crystal	space group	case	functional	remark	result
MoSeS (molybdenum sulfide selenide)	P63mc	Nb(Mo) center	ML-r²SCAN+rVV10 with HSE06 band edges	further charges may be stable	(-/0) charge transition level above the VBM 0.07 eV
SrAu2Bi3	Pmmm	-	ML-r²SCAN	-	formation energy per atom -0.34 eV per atom